Approximate values from a learned model for possibly hypothetical materials

ML-r2SCAN with HSE06's shift gives glassy Hf-Al-La-O (cation ratio Hf:Al:La = 75:15:10) (remark: a learned potential made the glass; this method failed a lab check) a predicted optical band gap (Tauc) of 5.6 eV.

ML-r2SCAN+rVV10 with HSE06 band edges gives orthorhombic Ag3Sn (100) on rhombohedral Ca2PI (0001) (remark: this method failed a lab check) an electron barrier height of 1.0 eV.

ML-r2SCAN+rVV10 gives molybdenum (110) deposited on Ca-terminated orthorhombic perovskite-type calcium titanate (010) (remark: this method failed a lab check) an ideal work of separation of 1.3 J m-2.

ML-r2SCAN+rVV10 predicts that C7H4N3OTl (P-1) has a predicted Eg of 2.2 eV.

ML-DFT (r2SCAN) gives the (0001) surface of K4GaFeS4F2 (P-3m1) an IP of 3.9 eV.

ML-r2SCAN with HSE06's shift gives amorphous Ge28Te40Se32 (remark: a learned potential made the glass; this method failed a lab check) a predicted optical band gap (Tauc) of 0.9 eV.

ML-DFT (r2SCAN) predicts that the (100) facet of Ga2K3Te4 (P-1) has an IP of 3.9 eV.

ML-r2SCAN+rVV10 predicts that the (100) facet of PtSrK2C7N8 (Cm) has an IP of 6.4 eV.

ML-hybrid DFT (HSE06) predicts that the (20-1) facet of HfCaSiO5 (C2/c) (from the bulk band edges) has an IP of 8.2 eV.

ML-r2SCAN+rVV10 predicts that glassy Ta-Te-Zr-O (cation ratio Ta:Te:Zr = 63:23:14) (remark: a learned potential made the glass) has a ρ of 6.8 g/cm3.

ML-DFT (r2SCAN) predicts that NbTlO2Br2 (Pmmn) has a r2SCAN high-frequency relative permittivity of 4.9.

ML-r2SCAN+rVV10 with HSE06 band edges gives R-3m Bi2Te3(0001) on Immm K2PtS2(011) a VBO (Bi2Te3 relative to K2PtS2) of -0.5 eV.